Compound & Method & Remark & Result \\
\hline
GaP–In$_{0.0625}$Al$_{0.3125}$Ga$_{0.625}$As heterointerface (substrate: In$_{0.125}$Ga$_{0.875}$As(001)) & ML-HSE06 with spin–orbit coupling & this method failed a lab check & electron barrier from GaP into In$_{0.0625}$Al$_{0.3125}$Ga$_{0.625}$As 0.18 eV \\
Si$_{0.875}$Ge$_{0.125}$–Si$_{0.6875}$Ge$_{0.3125}$ heterointerface (substrate: InP(001)) & ML-HSE06 with spin–orbit coupling & this method failed a lab check & electron barrier from Si$_{0.875}$Ge$_{0.125}$ into Si$_{0.6875}$Ge$_{0.3125}$ 0.12 eV \\
In$_{0.3125}$Al$_{0.1875}$Ga$_{0.5}$As–InAs$_{0.1875}$P$_{0.8125}$ heterointerface (substrate: InP(001)) & ML-HSE06 with spin–orbit coupling & this method failed a lab check & electron barrier from In$_{0.3125}$Al$_{0.1875}$Ga$_{0.5}$As into InAs$_{0.1875}$P$_{0.8125}$ -0.05 eV \\
In0.75Ga0.25As/Si on InP(001) & ML-HSE06 with spin–orbit coupling & this method failed a lab check & electron barrier from In$_{0.75}$Ga$_{0.25}$As into Si -0.02 eV \\